# Surrogate-model predictions for real and hypothetical materials (not simulated directly)

the crystalline MoRu–HfO2 interface was studied in ML-DFT (r2SCAN) (remark: a learned potential made the glass; this method failed a lab check), where its effective work function equals 4.21 eV.
Within ML-DFT (r2SCAN), Ca2LaAlGe2Pd4 [#225] is found to have a formation energy of -0.78 eV per atom.
Within ML-r²SCAN with hybrid band edges, a film of P2Zr2O9 on InGaSb2 (remark: a learned potential made the glass; this method failed a lab check) is found to have an electron barrier of 3.36 eV.
Within ML-DFT (r2SCAN), the (201) surface plane of ZrScCu4Si [#12] is found to have a work function of 3.77 eV.
Within ML-r²SCAN+U, Rh2Zr2O7 [#227] (remark: without LO-TO splitting) is found to have a highest zone-center phonon of 731 cm⁻¹.
Within ML-DFT (r2SCAN), melt-quenched amorphous Sr23.8Zn21B5.5Zr5O7.6N37 (remark: a learned potential made the glass) is found to have a static dielectric constant of 14.9.
A neutral O vacancy (VO) in Ba3Bi3W2O13 [#23] (O-rich chemical potentials) was studied in ML-DFT (r2SCAN), where its formation energy equals 3.64 eV.
Os(0001) on LaAlO3(10−14) (rhombohedral perovskite structure) was studied in ML-r²SCAN+rVV10 (remark: this method failed a lab check), where its work of separation equals 1.43 J/m².
Within ML-DFT (r2SCAN), ferrous thiocyanate (Fe(SCN)2) [#12] (300 K) is found to have an isotopically pure lattice thermal conductivity of 3.6 W/(m K).
Within ML-RPBE, the (20-1) surface plane of Sr3IrZn3 [#12] is found to have an adsorption energy of N by RPBE of -0.13 eV.
Within an ML model of the study of a defect (r²SCAN+rVV10, against HSE06's band edges), a H interstitial defect (H_i) in AgAu2NbTe4 [#111] (remark: further charges may be stable) is found to have a defect's formation energy in mid-gap, under the growth that favours it of 1.53 eV.
The (111) surface plane of Ca14Mg3Zn7O24 [#8] (from the bulk band edges) was studied in ML-DFT (r2SCAN), where its ionization energy equals 4.40 eV.
Within ML-hybrid DFT (HSE06), ScGaO2 [#166] is found to have an estimated band gap of 0.06 eV.
Ba2AgAu4Zn3 [#115] was studied in ML-DFT (r2SCAN), where its estimated band gap equals 0.00 eV.
Within ML-DFT (r2SCAN), a LaRh2/6H-SiC (0001) Schottky contact is found to have an interface energy of 0.91 J/m².
Within ML-DFT (r2SCAN), Mn3Ta7O20 [#65] is found to have a formation energy of -2.87 eV per atom.
The (01-12) surface of Ti2Tl2C [P-3m1] was studied in ML-r²SCAN+rVV10, where its work function equals 4.06 eV.
Within ML-r²SCAN+rVV10, SnO monolayer in contact with IrO2 (110) is found to have a unrelaxed work of separation of 2.11 J/m².
Within ML-r²SCAN+rVV10, an AgScSe2 (10-12)/cubic C (100) stack (remark: this method failed a lab check) is found to have a work of separation of 1.77 J/m².
InGa2AlAs4 [#31] was studied in ML-r²SCAN and r²SCAN+rVV10, where its electronic permittivity equals 10.6.
Within ML-r²SCAN+rVV10, a Na (110)/BiNbO4 (010) stack (remark: this method failed a lab check) is found to have a work of separation of 1.37 J/m².
YbVO2 [#227] was studied in ML-DFT (r2SCAN), where its bulk modulus equals 154 GPa.
Within ML-PBEsol + SOC, LaCuSn [#189] is found to have a phonon-limited resistivity at 300 K of 57 μΩ cm.
Within ML-DFT (r2SCAN), the (11-23) surface of Ti3Ir2C2 [R-3m] is found to have a surface energy of 1.85 J/m².